Estimated by a model fitted to DFT

cubic YB12 (110)/rhombohedral PrAlO3 (11-20); ML-r²SCAN+rVV10 (remark: this method failed a lab check: work of separation); work of separation: 2.57 J m-2
hexagonal NbAu2 (10-10)/tetragonal CuBSe2 (103); ML-r²SCAN+rVV10 (remark: this method failed a lab check: work of separation); work of separation: 2.5 J m-2
F-43m AlP(100) on F-43m GaP(100); ML-r²SCAN+rVV10; work of separation: 2.37 J m-2
orthorhombic CaPtO3 (110)/cubic Rb2TeCl6 (110); ML-r²SCAN+rVV10; work of separation: 0.98 J m-2
tetragonal Cu2ZnGeS4 (110)/cubic Cu2O (110); ML-r²SCAN+rVV10; work of separation: 1.3 J m-2
tetragonal VNi3 (001)/tetragonal Nb4N5 (100); ML-r²SCAN+rVV10; work of separation: 3.67 J m-2
cubic YPt3 (100)/orthorhombic InPO4 (001); ML-r²SCAN+rVV10 (remark: this method failed a lab check: work of separation); work of separation: 2.52 J m-2
orthorhombic PdGe (011)/rhombohedral AgScO2 (01-12); ML-r²SCAN+rVV10 (remark: this method failed a lab check: work of separation); work of separation: 0.9 J m-2
C2/m TiO(20-1) on Fm-3m ZrC(100); ML-r²SCAN+rVV10; work of separation: 2.19 J m-2
I4/mmm K2MgH4(001) on Fmmm Rb2P3(111); ML-r²SCAN+rVV10; work of separation: 0.28 J m-2
Pnma Cr3C2(001) on R-3m YOF(0001); ML-r²SCAN+rVV10 (remark: this method failed a lab check: work of separation); work of separation: 0.68 J m-2
Fm-3m Ca(111) on F-43m AlAs(100); ML-r²SCAN+rVV10 (remark: this method failed a lab check: work of separation); work of separation: 1.88 J m-2